Estimates, from a fitted model

Columns: ML-estimated heat conductivity [W/(m K)]; ML-estimated atomic volume [Å³]; ML-estimated formation enthalpy [eV/atom]
CsTe₂Ag₃ | 0.236 29.7 -0.47
I-42d Cu0.68Ag0.3Bi0.6In0.4Te2 | 0.63 29.5 -0.25
In₀.₉₄Hg₀.₀₆I₃ (indium mercury iodide) | 0.53 40.3 -0.58
KY(MoO₄)₂ | 3.06 14.64 -2.54
Eu-Cu-Ga compound EuCuGa (#194) | 14.9 22.1 -0.41
CoPSe₃ | 5.2 21.4 -0.31
Zr₀.₉₆Ti₀.₀₄CoSb (zirconium titanium cobalt antimonide) | 14.3 18.54 -0.78
ErBiS₂O | 1.83 20.9 -1.83
Ba3InSb3 | 0.77 38.3 -1.02
NbCu₃Se₀.₀₄S₃.₉₆ | 3.89 20.3 -0.71
FeBi₂Te (iron bismuth telluride) | 3.00 27.3 -0.09
C2/c K2SiAg2S4 | 0.57 24.2 -0.93
K₃Mg₂Cl₇ (potassium magnesium chloride) | 1.64 25.4 -2.28
ZrGe (zirconium monogermanide) (#62) | 13.5 18.61 -0.92
Sb₄Pd₂WO₁₄ | 7.6 12.05 -1.51
NaAlS₂ (sodium aluminum sulfide) (#33) | 3.36 22.2 -1.47
AgGa₅S₈ (silver gallium sulfide) | 1.92 21.5 -0.85
HgBiSCl2 | 0.487 25.8 -0.71
Ca₂Ag₂LaF₉ (calcium silver lanthanum fluoride) | 0.99 14.34 -3.35
AlSiAgSe₄ | 0.71 24.0 -0.68
FeBi₅O₈(ONa)₂ | 1.24 15.31 -1.42
AgAsSe₃ | 0.59 23.8 -0.10
BaCd(SiO₃)₂ | 2.26 13.57 -2.90
SrCo₂RhO₆ (strontium cobalt rhodium oxide) | 3.57 11.79 -1.61
MnNbSe3 | 2.85 21.0 -0.94
GdTiSb (gadolinium titanium antimonide) (#139) | 8.4 24.0 -0.88
Bi₂SnTe₀.₀₄Se₃.₉₆ | 0.72 28.0 -0.37
Lu₂Pt₂O₇ (lutetium platinum oxide) | 6.1 11.51 -2.19
Ca₆Sm₄Cr₄Ge₃C₆ | 2.68 19.05 -0.46
Al₂O₂Se | 7.9 14.71 -2.66
TbTlO3 | 3.08 14.36 -2.34
Co₂VS₄ (cobalt vanadium sulfide) | 2.51 15.74 -0.72